Surrogate-model predictions

CaAg(111)/TaSi$_2$(10$\bar{1}$1) interface by ML-r2SCAN+rVV10 → work of interfacial separation 2.01 J/m^2
Zr$_5$Si$_3$(10$\bar{1}$0)/CoAsS(100) interface by ML-r2SCAN+rVV10 (remark: this method failed a lab check: work of separation) → work of interfacial separation 3 J/m^2